Calculated results with some random noise added

{"compound": "HfO2", "space_group": "Pca21", "system": "C on O's site", "method": "approximate HSE06", "transition level ε(+3/+2) measured down from the CBM [eV]": 3.39}